{"compound": "Y3Sc21Co4Rh8", "space_group": "P4_2/mnm, #136", "method": "ML-r2SCAN", "compression modulus [GPa]": 87}
{"compound": "LaBiCu2O2Sc2", "space_group": "P4mm, #99", "method": "ML-r2SCAN", "remark": "without LO-TO splitting", "highest Γ-point phonon frequency [cm^-1]": 451}
{"compound": "film of Mo3S4 on Ga2AsSb(001)", "method": "ML-r²SCAN with HSE06 band edges", "remark": "this method failed a lab check", "n-SBH [eV]": 0.2}
{"compound": "W9O23F8", "space_group": "Cm, #8", "method": "ML-r²SCAN+U+rVV10", "compression modulus [GPa]": 60}
{"compound": "ErCoC", "space_group": "P2_1/c, #14", "method": "ML-PBEsol", "remark": "4f levels left out", "predicted band gap [eV]": 0.0}
{"compound": "Al2IrGe2", "space_group": "P4/mbm, #127", "method": "ML-r2SCAN", "shear elastic modulus [GPa]": 46}
{"compound": "RaSrZr2O6", "space_group": "P4/mmm, #123", "method": "ML-r2SCAN", "CBM effective mass [m_e]": 0.6}
{"compound": "Ca3Ge2As4", "space_group": "P2_1/c, #14", "method": "ML-r2SCAN", "CBM effective mass [m_e]": 0.5}
{"compound": "Ti2Cr2In2B5", "space_group": "Pc, #7", "method": "ML-r2SCAN", "predicted band gap [eV]": 0.0}
{"compound": "Zn0.5625Cd0.4375Se/In0.5Ga0.5As on Zn0.625Cd0.375Se(001)", "method": "ML-HSE06 with spin–orbit coupling", "remark": "this method failed a lab check", "valence band offset Ev(Zn0.5625Cd0.4375Se) − Ev(In0.5Ga0.5As) [eV]": -0.9}
{"compound": "BiWO4", "space_group": "Pna2_1, #33", "method": "ML-r2SCAN", "formation enthalpy [eV atom⁻¹]": -1.9}
{"compound": "Y2LuFe6Ir3", "space_group": "Imma", "system": "(103) surface", "method": "ML-RPBE", "RPBE adsorption energy of OH [eV]": -1.6}
{"compound": "InGaAs (87.5% In)/InAlAs (68.75% In) heterojunction, coherently strained to (001)-oriented ZnTe", "method": "ML-HSE06 with spin–orbit coupling", "remark": "this method failed a lab check", "conduction band offset Ec(In0.6875Al0.3125As) − Ec(In0.875Ga0.125As) [eV]": 0.4}
{"compound": "Sc2MoGe2", "space_group": "P4/mbm, #127", "system": "(310) facet", "method": "ML-r2SCAN", "electron work function [eV]": 3.9}
{"compound": "ZnS/In0.375Al0.625As0.75Sb0.25 heterojunction, coherently strained to (001)-oriented GaAs", "method": "ML-HSE06 with spin–orbit coupling", "remark": "this method failed a lab check", "conduction band offset Ec(In0.375Al0.625As0.75Sb0.25) − Ec(ZnS) [eV]": 0.1}
{"compound": "beryllium perrhenate (BeRe2O8)", "space_group": "C2/m, #12", "method": "ML-r2SCAN", "static dielectric constant": 5.3}
{"compound": "lithium antimonate (LiSbO3)", "space_group": "P3, #143", "system": "migration of the Li vacancy, ion charge: 1, path: the easiest", "method": "ML-r²SCAN on a learned potential's paths", "diffusion barrier [eV]": 1.1}
{"compound": "BaFeO(PO4)", "space_group": "Pnma, #62", "method": "ML-r²SCAN+U and HSE06", "optical permittivity ε_opt": 3.4}
{"compound": "Hf2TaIn", "space_group": "P4/mmm, #123", "system": "(101) facet", "method": "ML-r2SCAN", "electron work function [eV]": 3.9}
{"compound": "RhPdCa2", "space_group": "P-3m1, #164", "method": "ML-PBEsol", "electron-phonon resistivity at 300 K [μΩ·cm]": 9}
{"compound": "Ni8Ag2RhW3O24", "space_group": "Cm", "method": "ML-r²SCAN+U", "shear elastic modulus [GPa]": 52}
{"compound": "CuAu(101) in contact with TiB(210) (FeB type)", "method": "ML-r²SCAN+rVV10", "remark": "this method failed a lab check", "work of separation (WoS) [J/m^2]": 3.2}
{"compound": "SrAgAlGe2", "space_group": "I-4m2, #119", "method": "ML-r2SCAN", "ωp [eV]": 3.3}
{"compound": "lanthanum (La)", "space_group": "P6_3/mmc, #194", "system": "dilute-limit Mn incorporation", "method": "ML-r2SCAN", "heat of solution with respect to the pure elemental solute [eV]": 0.6}
{"compound": "α-tungsten", "system": "dilute-limit Ga incorporation", "method": "ML-r2SCAN", "heat of solution with respect to the pure elemental solute [eV]": 0.7}
{"compound": "GeAs2S4", "space_group": "P1, #1", "method": "ML-r²SCAN+rVV10", "r2SCAN-BTE orientationally averaged lattice thermal conductivity at 300 K in the isotopically pure limit [W/mK]": 1.3}
{"compound": "TiPt2Si", "space_group": "I4/mmm", "system": "(112) surface", "method": "ML-r2SCAN", "E_surf [J/m^2]": 1.2}
{"compound": "bismuth (Bi)", "space_group": "R-3m, #166", "system": "dilute-limit Zr incorporation", "method": "ML-r²SCAN+rVV10", "heat of solution with respect to the pure elemental solute [eV]": 0.8}
{"compound": "Bi3N on amorphous ZrO2", "method": "ML-r2SCAN", "remark": "a learned potential made the glass; this method failed a lab check", "metal gate effective work function [eV]": 4.2}
{"compound": "Fm-3m Ag(111) on Fm-3m CdO(100), fit 2", "method": "ML-r²SCAN+rVV10 with HSE06 band edges", "remark": "this method failed a lab check", "n-SBH [eV]": -0.7}
{"compound": "HfMgSiON glass (30.7 at.% Hf, 6.5 at.% Mg, 3.2 at.% Si, 29.8 at.% O and 29.8 at.% N)", "method": "ML-r²SCAN with HSE06's shift", "remark": "a learned potential made the glass; this method failed a lab check", "predicted Eg (Tauc) [eV]": 3.4}
{"compound": "NaYOS", "space_group": "R3m, #160", "method": "ML-r²SCAN+rVV10", "hole effective mass [m_e]": 1.4}